{"compound": "monoclinic C12H14CuN4O5", "space_group": "No. 5", "method": "ML-r²SCAN+rVV10", "remark": "without LO-TO splitting", "highest-frequency Γ mode without LO–TO splitting [cm^-1]": 3600}